Estimates for ideal, clean interfaces

surrogate r2SCAN+rVV10 predicts that Pnma IrSi(101) on Fm-3m Cs2GeF6(111) (remark: this method failed a lab check: work of separation) has a W_sep of 0.29 J/m^2.

surrogate r2SCAN+rVV10 predicts that a NbSe₂(0001)/TaN(11-20) [P-62m] stack has a W_sep of 0.43 J/m^2.

surrogate r2SCAN+rVV10 predicts that a Rh₂P(100)/cubic ZnS(110) stack (remark: this method failed a lab check: work of separation) has a W_sep of 2.03 J/m^2.

surrogate r2SCAN+rVV10 gives P63/mmc Ta3AlC2(0001) on F-43m GaAs(111)B (remark: this method failed a lab check: work of separation) a W_sep of 3.53 J/m^2.

surrogate r2SCAN+rVV10 predicts that a CuSe₂(001)/YOF(0001) stack (remark: this method failed a lab check: work of separation) has a W_sep of 0.27 J/m^2.

surrogate r2SCAN+rVV10 predicts that CuPd(110) on TaN-ended TaN(11−21) (ε-TaN structure) (remark: this method has passed no lab check, and failed one on pairs that react) has a W_sep of 3.1 J/m^2.

surrogate r2SCAN+rVV10 gives an Al(111)/Ca₄As₂O(001) stack (remark: this method failed a lab check: work of separation) a W_sep of 0.96 J/m^2.

surrogate r2SCAN+rVV10 predicts that a SnSe(010) [Cmcm]/Sb₂Se₃(100) stack has a W_sep of 0.31 J/m^2.

surrogate r2SCAN+rVV10 gives P-6m2 WN(0001) on Fm-3m K2Pt(111) (remark: this method failed a lab check: work of separation) a W_sep of 1.47 J/m^2.

surrogate r2SCAN+rVV10 predicts that a SrTl(110)/InP(110) stack (remark: this method failed a lab check: work of separation) has a W_sep of 1.5 J/m^2.

surrogate r2SCAN+rVV10 gives a TmIn₃(100)/YPt₃(100) stack a W_sep of 3.82 J/m^2.

surrogate r2SCAN+rVV10 predicts that P21/c LaTaO4(001) on P42/mnm NiF2(100) has a W_sep of 1.26 J/m^2.